Approximate values: calculated results with some random noise added.

With exchange and correlation described by approximate r2SCAN with hybrid band edges, the valence band offset (barrier for holes) for 4H-SiC with an a-Si₀.₆Hf₀.₄O₂ overlayer (remark: a learned potential made the glass) is 2.6 eV.
If approximate r2SCAN+rVV10 with HSE06 band edges is used for a film of bcc Nb(110) on scheelite-type ZrGeO₄(001) (remark: this method failed a lab check: a barrier's change between two metals on one substrate), the resulting p-type Schottky barrier is 4.14 eV.
For PtZn on a 4H-SiC(0001) substrate (remark: this method failed its lab check), the p-type Schottky barrier at the approximate r2SCAN with HSE06 band edges level of theory is 1.7 eV.
The table lists the approximate r2SCAN+rVV10 with HSE06 band edges p-type Schottky barrier for a Zn(0001) contact to single-layer Bi₂Se₃ (remark: this method failed a lab check: a barrier's change between two contacts, against spectra) as about 1.08 eV.
The entry for Fddd TiGe2(111) on Pnma BaCu2S2(001) (remark: this method failed a lab check: a barrier's change between two metals on one substrate) records the approximate r2SCAN+rVV10 with HSE06 band edges p-type Schottky barrier as 0.77 eV.
If approximate r2SCAN+rVV10 with HSE06 band edges is used for a film of cubic Fe₃O₄(100) on rhombohedral NaYS₂(10-14) (remark: this method failed a lab check: a barrier's change between two metals on one substrate), the resulting p-type Schottky barrier is about 2.44 eV.
With approximate r2SCAN with HSE06 band edges, the p-type Schottky barrier for Ti₃Ir on a Si(001) substrate (remark: this method failed its lab check) is 1.15 eV.
Entry for Im-3m Mo(110) on Cmc21 SrBi2Ta2O9(100) (remark: this method failed a lab check: a barrier's change between two metals on one substrate): approximate r2SCAN+rVV10 with HSE06 band edges p-type Schottky barrier = about 2.72 eV.
Note that the approximate r2SCAN+rVV10 with HSE06 band edges p-type Schottky barrier for a film of hexagonal CuS(0001) on rhombohedral RbNdO₂(0001) (remark: this method failed a lab check: a barrier's change between two metals on one substrate; 4f levels left out) is 0.68 eV.
We consider an Ir₃Ba/a-HfO₂ gate stack (remark: a learned potential made the glass; doubtful), for which the approximate r2SCAN with HSE06 band edges p-type Schottky barrier is about 4.16 eV.
Modelling Tm on a BAs(001) substrate (remark: this method failed a lab check: a barrier's change between two contacts on one III–V crystal; this method failed a lab check: a barrier's change between two nitrides or other such compounds on Si or Ge; 4f levels left out) with approximate r2SCAN with HSE06 band edges, one finds that the p-type Schottky barrier is about 0.88 eV.
Going by approximate r2SCAN with HSE06 band edges, the p-type Schottky barrier for ZrSi on a SiGe(001) substrate should be about 0.8 eV.
Using approximate r2SCAN with HSE06 band edges, we find that the p-type Schottky barrier for CaSi₂ on a ZnO(000-1) substrate (remark: this method failed its lab check) is 3.3 eV.
The p-type Schottky barrier for ZrB12 on InAs(001) (remark: this method failed its lab check), according to approximate r2SCAN with HSE06 band edges, is 0.8 eV.
